| formula | theory | remark | result |
|---|---|---|---|
| Si0.75Ge0.15625Sn0.09375/InxGa1−xP (x = 0.5625) heterojunction on Ge(001) | ML-HSE06+SOC | this method failed a lab check | electron barrier from the first layer into the second 0.4 eV |
| rhombohedral CdCN2(11-20)/cubic Si(110) | ML-r²SCAN+rVV10 with HSE06 band edges | - | valence offset (film less substrate) -1.6 eV |